{"compound": "Ba2Ge4CuSi3", "space_group": "P-4m2, no. 115", "method": "ML-r²SCAN", "shear modulus [GPa]": 36.6}
{"compound": "MgB4O7", "space_group": "Cm", "method": "ML-r²SCAN", "shear modulus [GPa]": 138}
{"compound": "Si3BP5", "space_group": "P6_3/mmc, no. 194", "method": "ML-r2SCAN+rVV10", "shear modulus [GPa]": 40.8}
{"compound": "MgCuAu4", "space_group": "C2/m, no. 12", "method": "ML-r²SCAN", "shear modulus [GPa]": 27.6}
{"compound": "Ta2FeCoSiSb", "space_group": "Pmn2_1, no. 31", "method": "ML-r2SCAN+rVV10", "shear modulus [GPa]": 115}
{"compound": "Y3BiCo4", "space_group": "I4/mmm, no. 139", "method": "ML-r²SCAN", "shear modulus [GPa]": 53}
{"compound": "Sc2S3Fe", "space_group": "R-3m", "method": "ML-r²SCAN", "shear modulus [GPa]": 48.9}
{"compound": "Sm3Lu3NiGe4Sb", "space_group": "C2/m, no. 12", "method": "ML-r²SCAN", "shear modulus [GPa]": 52}
{"compound": "Tb2RuB6", "space_group": "R3m", "method": "ML-r²SCAN", "shear modulus [GPa]": 174}
{"compound": "Sc2Mg6Si3", "space_group": "P-62m, no. 189", "method": "ML-r²SCAN", "shear modulus [GPa]": 42.2}
{"compound": "Mg2AgCd8", "space_group": "P4/mmm", "method": "ML-r²SCAN", "shear modulus [GPa]": 14.0}
{"compound": "Co2Sn3Te3", "space_group": "P2_1, no. 4", "method": "ML-r2SCAN+rVV10", "shear modulus [GPa]": 57}
{"compound": "YInSnCl6", "space_group": "P312, no. 149", "method": "ML-r²SCAN", "shear modulus [GPa]": 4.73}
{"compound": "Li3Rh2", "space_group": "P4/mmm, no. 123", "method": "ML-r2SCAN+rVV10", "shear modulus [GPa]": 34.7}
{"compound": "Hf3Ni2Pt2As4", "space_group": "P-43n, no. 218", "method": "ML-r²SCAN", "shear modulus [GPa]": 59}
{"compound": "Na5SiSb2", "space_group": "I4/mcm, no. 140", "method": "ML-r2SCAN+rVV10", "shear modulus [GPa]": 14.9}
{"compound": "KLiCeO3", "space_group": "P2_1/m, no. 11", "method": "ML-r²SCAN", "shear modulus [GPa]": 29.0}
{"compound": "Cu3NiO4", "space_group": "I-42m, no. 121", "method": "ML-r²SCAN", "shear modulus [GPa]": 33.6}
{"compound": "Ba2U2Mn3CdO12", "space_group": "Fm-3m, no. 225", "method": "ML-r2SCAN+U", "shear modulus [GPa]": 53}
{"compound": "ZrFe3AsO9", "space_group": "P-1", "method": "ML-r2SCAN+U", "shear modulus [GPa]": 83}
{"compound": "ordered Rb2HfW0.125Mo0.875O6", "space_group": "R3, no. 146", "method": "ML-r2SCAN+U", "shear modulus [GPa]": 39.8}
{"compound": "MgCO2", "space_group": "C2/m", "method": "ML-r2SCAN+U", "shear modulus [GPa]": 47.9}
{"compound": "Ba2NbO3N", "space_group": "Immm, no. 71", "method": "ML-r²SCAN", "shear modulus [GPa]": 62}
{"compound": "NaLa2SbO6", "space_group": "R-3, no. 148", "method": "ML-r²SCAN", "shear modulus [GPa]": 48.8}